Estimated by a model fitted to DFT

| Formula | Method | Remark | Ideal work of separation [J m-2] |
|---|---|---|---|
| trigonal TiSe₂(0001) on rhombohedral ZnSnF₆(011̄2) | estimated r2SCAN+rVV10 | this method failed a lab check: work of separation | 0.17 |
| F-43m BAs(111)B on I4122 CdAs2(110) | estimated r2SCAN+rVV10 | - | 0.81 |
| tungsten carbide-type TaN(101̄0) with a Pd(111) overlayer | estimated r2SCAN+rVV10 | this method has passed no lab check, and failed one on pairs that react | 2.41 |
| rhombohedral Pt₂Te₃(0001) on monoclinic Zn₃Mo₂O₉(001) | estimated r2SCAN+rVV10 | this method failed a lab check: work of separation | 0.29 |
| cubic RhSi(110) on cubic PbF₂(110) | estimated r2SCAN+rVV10 | this method failed a lab check: work of separation | 0.58 |
| I-42d CuBS2(101) on C2/m In2Si2O7(110) | estimated r2SCAN+rVV10 | - | 1.05 |
| Fm-3m Na2Se(111) on Fm-3m AgBr(110) | estimated r2SCAN+rVV10 | - | 0.61 |
| R-3m Bi4Se3(0001) on P63/mmc BN(0001) | estimated r2SCAN+rVV10 | this method failed a lab check: work of separation | 0.32 |
| face-centered cubic Rh(110) on tetragonal MnF₂(100) | estimated r2SCAN+rVV10 | this method failed a lab check: work of separation | 0.85 |
| anti-ThCr2Si2-type Gd₂BiO₂(101) on orthorhombic CuSbS₂(100) | estimated r2SCAN+rVV10 | this method failed a lab check: work of separation | 1.04 |
| Au(001) on Mo-ended Mo2B(001) (CuAl2 structure) | estimated r2SCAN+rVV10 | this method has passed no lab check, and failed one on pairs that react | 3.8 |
| P-6m2 WN(10-10) on I4/mcm TiSb2(110) | estimated r2SCAN+rVV10 | - | 1.66 |